Approximate values from a learned model for real and hypothetical materials.

InP₁₋ₓSbₓ (x = 0.125)/ZnₓCd₁₋ₓSe (x = 0.4375), (110) orientation, at the in-plane lattice constant of In₀.₂₅Ga₀.₇₅As by ML-HSE06+SOC (remark: this method failed a lab check) → conduction band offset Ec(Zn₀.₄₃₇₅Cd₀.₅₆₂₅Se) − Ec(InP₀.₈₇₅Sb₀.₁₂₅) -0.09 eV
AlAs₁₋ₓPₓ (x = 0.5)/ZnS, (001) orientation, at the in-plane lattice constant of Si by ML-HSE06+SOC (remark: this method failed a lab check) → conduction band offset Ec(ZnS) − Ec(AlAs₀.₅P₀.₅) 0.27 eV
AlAs/In₀.₁₈₇₅Al₀.₈₁₂₅As₀.₈₇₅Sb₀.₁₂₅, (001) orientation, at the in-plane lattice constant of In₀.₃₁₂₅Ga₀.₆₈₇₅As by ML-HSE06+SOC (remark: this method failed a lab check) → conduction band offset Ec(In₀.₁₈₇₅Al₀.₈₁₂₅As₀.₈₇₅Sb₀.₁₂₅) − Ec(AlAs) 0.21 eV
GaSb/InₓGa₁₋ₓAs (x = 0.5625), (001) orientation, at the in-plane lattice constant of GaSb by ML-HSE06+SOC (remark: this method failed a lab check) → conduction band offset Ec(In₀.₅₆₂₅Ga₀.₄₃₇₅As) − Ec(GaSb) -0.82 eV
Al₀.₆₂₅Ga₀.₃₇₅As₀.₀₆₂₅Sb₀.₉₃₇₅/In₀.₅₆₂₅Ga₀.₄₃₇₅As₀.₈₇₅Sb₀.₁₂₅, (001) orientation, at the in-plane lattice constant of In₀.₃₇₅Ga₀.₆₂₅P by ML-HSE06+SOC (remark: this method failed a lab check) → conduction band offset Ec(In₀.₅₆₂₅Ga₀.₄₃₇₅As₀.₈₇₅Sb₀.₁₂₅) − Ec(Al₀.₆₂₅Ga₀.₃₇₅As₀.₀₆₂₅Sb₀.₉₃₇₅) -0.34 eV
InₓGa₁₋ₓAs (x = 0.875)/In₀.₄₃₇₅Al₀.₅₆₂₅As₀.₆₂₅P₀.₃₇₅, (001) orientation, at the in-plane lattice constant of In₀.₃₇₅Al₀.₆₂₅As by ML-HSE06+SOC (remark: this method failed a lab check) → conduction band offset Ec(In₀.₄₃₇₅Al₀.₅₆₂₅As₀.₆₂₅P₀.₃₇₅) − Ec(In₀.₈₇₅Ga₀.₁₂₅As) 0.93 eV
MgTe/CdSe₁₋ₓTeₓ (x = 0.625), (001) orientation, at the in-plane lattice constant of CdTe by ML-HSE06+SOC (remark: this method failed a lab check) → conduction band offset Ec(CdSe₀.₃₇₅Te₀.₆₂₅) − Ec(MgTe) -1.37 eV
InₓGa₁₋ₓAs (x = 0.125)/In₀.₆₂₅Al₀.₂₅Ga₀.₁₂₅P, (001) orientation, at the in-plane lattice constant of GaAs by ML-HSE06+SOC (remark: this method failed a lab check) → conduction band offset Ec(In₀.₆₂₅Al₀.₂₅Ga₀.₁₂₅P) − Ec(In₀.₁₂₅Ga₀.₈₇₅As) 0.40 eV